Neural-network predictions for known or invented materials (not simulated directly):

Q: What does ML-DFT-r2SCAN give for orthorhombic Ca2IrPtCr4 (Amm2)?
A: The width of the photon-energy range with hyperbolic dispersion is 0.000 eV.

Task: estimate the ML-r2SCAN+rVV10 result for tetragonal Cu3Te2 (P4mm).
Answer: width of the photon-energy range with hyperbolic dispersion 0.000 eV

Task: estimate the ML-DFT-r2SCAN result for orthorhombic BaMg5Au3 (Cmcm).
Answer: width of the photon-energy range with hyperbolic dispersion 0.000 eV

Task: estimate the ML-DFT-r2SCAN result for tetragonal SrPd4Zn8 (I4/mmm).
Answer: width of the photon-energy range with hyperbolic dispersion 0.000 eV

Q: What does ML-DFT-r2SCAN give for hexagonal In5Ag (P-62m)?
A: The width of the photon-energy range with hyperbolic dispersion is 0.000 eV.

Q: What does ML-DFT-r2SCAN give for Sc6RhP2Se3 (C2/m)?
A: The width of the photon-energy range with hyperbolic dispersion is 0.000 eV.

Q: What does ML-DFT-r2SCAN give for La4InGeN2 (Amm2)?
A: The width of the photon-energy range with hyperbolic dispersion is 0.043 eV.

Q: What does ML-DFT-r2SCAN give for monoclinic Pt3Ga4 (C2/m)?
A: The width of the photon-energy range with hyperbolic dispersion is 0.000 eV.

Task: estimate the ML-DFT-r2SCAN result for Ga3Pt3B2 (Cmcm).
Answer: width of the photon-energy range with hyperbolic dispersion 0.000 eV

Q: What does ML-DFT-r2SCAN give for orthorhombic Ti5Ga13 (Cmmm)?
A: The width of the photon-energy range with hyperbolic dispersion is 0.000 eV.

Q: What does ML-DFT-r2SCAN give for hexagonal Hf6Ga2C (P-62m)?
A: The width of the photon-energy range with hyperbolic dispersion is 0.000 eV.

Task: estimate the ML-DFT-r2SCAN result for monoclinic Mn3Fe21Ru8 (Pm).
Answer: width of the photon-energy range with hyperbolic dispersion 0.000 eV

Q: What does ML-r2SCAN+U give for TiRu3O6 (R3)?
A: The width of the photon-energy range with hyperbolic dispersion is 0.000 eV.

Task: estimate the ML-DFT-r2SCAN result for rhombohedral Mg8Al2Ga11Ni2As6 (R3m).
Answer: width of the photon-energy range with hyperbolic dispersion 0.054 eV

Q: What does ML-DFT-r2SCAN give for hexagonal V5In3B (P63/mcm)?
A: The width of the photon-energy range with hyperbolic dispersion is 0.000 eV.

Q: What does ML-DFT-r2SCAN give for tetragonal ZrNi7Ge2 (I4/mmm)?
A: The width of the photon-energy range with hyperbolic dispersion is 0.000 eV.